cubic double perovskite Sr₂CaWO₆ by ML-hybrid DFT (HSE06) -> electronic permittivity 3.79
BaPdF6 [R-3m] by ML-hybrid DFT (HSE06) -> electronic permittivity 2.74